{"compound": "rhombohedral CdHg3TeW6Br11Cl7", "space_group": "#166", "method": "ML-r²SCAN+rVV10", "formation energy per atom [eV/atom]": -0.74}
{"compound": "monoclinic Ca6SSe5", "space_group": "#12", "method": "ML-r²SCAN+rVV10", "remark": "without LO-TO splitting", "highest optical phonon frequency at Γ [cm-1]": 262}
{"compound": "β-Al0.25In0.5Ga1.25O3/β-Ga2O3 grown on β-Al1.25In0.25Ga0.5O3(−201)", "method": "an ML model of a dielectric-dependent hybrid + SOC", "remark": "this method failed a lab check", "band offset VBM(β-Al0.25In0.5Ga1.25O3) − VBM(β-Ga2O3) [eV]": 0.41}
{"compound": "monoclinic SrCdF4", "space_group": "#14", "system": "at 300 K", "method": "ML-r²SCAN+U", "κ_lat without phonon-isotope scattering [W/(m K)]": 1.59}
{"compound": "InAlAs (In fraction 0.5625)/In0.1875Al0.75Ga0.0625As0.625Sb0.375 grown on In0.625Al0.375As(001)", "method": "ML-HSE06 + SOC", "remark": "this method failed a lab check", "band offset VBM(In0.5625Al0.4375As) − VBM(In0.1875Al0.75Ga0.0625As0.625Sb0.375) [eV]": -0.25}
{"compound": "glassy Sn12Ti4Sb6Se78", "method": "ML-r²SCAN+rVV10", "remark": "a learned potential made the glass", "tensile modulus [GPa]": 17.2}
{"compound": "YSn on amorphous HfO2", "method": "ML-r²SCAN", "remark": "a learned potential made the glass; this method failed a lab check", "EWF [eV]": 3.34}
{"compound": "CuMgInS3", "space_group": "C2221", "method": "ML-r²SCAN+rVV10", "conduction-band effective mass [m0]": 0.213}
{"compound": "orthorhombic ScSi3N5(100) surface", "space_group": "#33", "method": "ML-r²SCAN", "surface formation energy [J m⁻²]": 2.05}
{"compound": "orthorhombic FeGa2S5(100) surface", "space_group": "#62", "method": "ML-r²SCAN+rVV10", "surface formation energy [J m⁻²]": 0.21}
{"compound": "Ni2B on InAs(001)", "method": "ML-r²SCAN", "interfacial energy σ [J m⁻²]": 1.30}
{"compound": "monoclinic VO(PO4)", "space_group": "#9", "method": "ML-r²SCAN", "static εr": 12.5}